Surrogate-model predictions

orthorhombic Si2N2O (100) covered by rhombohedral ZnSnF6 (01-12) was studied in ML-estimated r2SCAN+rVV10, where its work of separation W_sep equals 2.53 J m⁻². Within ML-estimated r2SCAN+rVV10, P-3m1 SiTe2(0001) on Pmc21 ScAlN2(110) [wurtzite (10-10)] (remark: this method failed a lab check: work of separation) is found to have a work of separation W_sep of 0.66 J m⁻². tetragonal Ca4As2O (001) covered by cubic GaSb (110) was studied in ML-estimated r2SCAN+rVV10, where its work of separation W_sep equals 0.52 J m⁻². Within ML-estimated r2SCAN+rVV10, the V-terminated aluminium diboride-type VB2 (0001)–Ce (001) interface (remark: this method has passed no lab check, and failed one on pairs that react) is found to have a work of separation W_sep of 3.18 J m⁻². Within ML-estimated r2SCAN+rVV10, rhombohedral Sr2NBr (10-14) covered by cubic Fe (110) (remark: this method failed a lab check: work of separation) is found to have a work of separation W_sep of 0.9 J m⁻². Within ML-estimated r2SCAN+rVV10, cubic SnTe (111) covered by hexagonal YCu5 (0001) (remark: this method failed a lab check: work of separation) is found to have a work of separation W_sep of 1.72 J m⁻². Ba(110) on ZnTiO3(10−14) (ilmenite structure) was studied in ML-estimated r2SCAN+rVV10 (remark: this method failed a lab check: a work of adhesion's change between two substrates), where its work of separation W_sep equals 1.55 J m⁻². Within ML-estimated r2SCAN+rVV10, P63/mcm Y5Si3(0001) on P63/mmc Be(0001) is found to have a work of separation W_sep of 2.14 J m⁻². Within ML-estimated r2SCAN+rVV10, cubic CdF2 (110) covered by tetragonal ZnF2 (110) is found to have a work of separation W_sep of 0.8 J m⁻². Within ML-estimated r2SCAN+rVV10, hexagonal Nb4AlC3 (0001) covered by cubic Cu (111) is found to have a work of separation W_sep of 4.07 J m⁻². Within ML-estimated r2SCAN+rVV10, P-6m2 TaN(11-20) on P-4m2 AlGaAs2(100) [zincblende (110)] (remark: this method failed a lab check: work of separation) is found to have a work of separation W_sep of 1.86 J m⁻². Within ML-estimated r2SCAN+rVV10, P2/c InTaO4(11-1) on R-3m NaTlO2(10-14) is found to have a work of separation W_sep of 1.11 J m⁻². tetragonal Ni3P (110) covered by cubic PdAs2 (100) was studied in ML-estimated r2SCAN+rVV10, where its work of separation W_sep equals 1.97 J m⁻². I41md NbP(101) on Pbam Pb3O4(100) was studied in ML-estimated r2SCAN+rVV10 (remark: this method failed a lab check: work of separation), where its work of separation W_sep equals 2.79 J m⁻². P-3m1 TiTe2(0001) on Pm-3m YbPd(111) was studied in ML-estimated r2SCAN+rVV10, where its work of separation W_sep equals 1.27 J m⁻². rhombohedral Zr3O (0001) covered by cubic YNi2 (111) was studied in ML-estimated r2SCAN+rVV10, where its work of separation W_sep equals 3.18 J m⁻². Within ML-estimated r2SCAN+rVV10, Fm-3m Ni(111) on Cmcm TaB(010) is found to have a work of separation W_sep of 5.16 J m⁻². Within ML-estimated r2SCAN+rVV10, orthorhombic Na3AgO2 (011) covered by monoclinic MgWO4 (010) is found to have a work of separation W_sep of 0.72 J m⁻². Within ML-estimated r2SCAN+rVV10, orthorhombic CoGe2 (110) covered by orthorhombic Cu2SnTe3 (010) is found to have a work of separation W_sep of 1.59 J m⁻². rhombohedral Ni3S2 (10-11) covered by hexagonal YCu5 (10-10) was studied in ML-estimated r2SCAN+rVV10, where its work of separation W_sep equals 2.41 J m⁻². tetragonal MoO2 (001) covered by cubic TbZn (100) was studied in ML-estimated r2SCAN+rVV10, where its work of separation W_sep equals 4.04 J m⁻². Within ML-estimated r2SCAN+rVV10, I4/mmm TaNi2(112) on I41md NbP(103) is found to have a work of separation W_sep of 3.93 J m⁻². Cmc21 Bi2GeO5(100) on Pnnm FeAs2(010) was studied in ML-estimated r2SCAN+rVV10, where its work of separation W_sep equals 1.13 J m⁻². Within ML-estimated r2SCAN+rVV10, tetragonal CaCrO4 (100) covered by cubic AcH2 (111) (remark: this method failed a lab check: work of separation) is found to have a work of separation W_sep of 2.45 J m⁻². Within ML-estimated r2SCAN+rVV10, R-3m PdCoO2(0001) on P6/mmm SrPd5(0001) is found to have a work of separation W_sep of 3.96 J m⁻². Within ML-estimated r2SCAN+rVV10, Pnma PdGe(011) on Fm-3m VN(100) is found to have a work of separation W_sep of 1.41 J m⁻². Within ML-estimated r2SCAN+rVV10, Pm-3m NbO(100) on I-42m Cu2CdSiTe4(001) (remark: this method failed a lab check: work of separation) is found to have a work of separation W_sep of 2.54 J m⁻². Within ML-estimated r2SCAN+rVV10, Pnma NdGaO3(001) on I4mm BaSrTi2O6(100) [perovskite (110)] is found to have a work of separation W_sep of 2.93 J m⁻². Within ML-estimated r2SCAN+rVV10, orthorhombic Cu3Ge (001) covered by cubic Ti3AlC (100) is found to have a work of separation W_sep of 3 J m⁻². cubic Na2Se (110) covered by cubic Ir (110) was studied in ML-estimated r2SCAN+rVV10 (remark: this method failed a lab check: work of separation), where its work of separation W_sep equals 1.6 J m⁻². orthorhombic Co2Si (100) covered by cubic Cu (100) was studied in ML-estimated r2SCAN+rVV10, where its work of separation W_sep equals 3.78 J m⁻². Within ML-estimated r2SCAN+rVV10, orthorhombic LaBO3 (011) covered by orthorhombic LaInO3 (110) is found to have a work of separation W_sep of 1.45 J m⁻².